Estimates, from a fitted model

Columns: ML-estimated band gap [eV]; ML-estimated high-frequency permittivity; ML-estimated enthalpy of formation [eV per atom]; ML-estimated shear modulus [GPa]; ML-estimated indentation hardness [GPa]
Br$_{4}$CdRb$_{2}$ 4.14, 2.84, -1.67, 6.4, 0.331
Ba$_{2}$BiSbSe$_{5}$ 1.06, 11.6, -1.18, 20.5, 1.22
KTbP4O12 7.46, 2.56, -2.79, 29.3, 5.0
AgCs 2.31, 5.8, 0.00, 4.52, 0.498
Hf$_{2}$P$_{5}$Rb$_{3}$S$_{18}$ 2.76, 4.48, -0.92, 10.7, 1.69
RbH$_{2}$I$_{2.76}$S$_{0.24}$O$_{9}$ (P1) 3.97, 3.39, -0.78, 12.7, 1.98
B$_{4}$Br$_{2}$O$_{11}$Sm$_{2}$Te 3.81, 3.15, -2.59, 32.1, 4.47
CsCeCd$_{0.4}$Zn$_{0.6}$Se$_{3}$ 2.33, 4.49, -1.64, 13.2, 1.61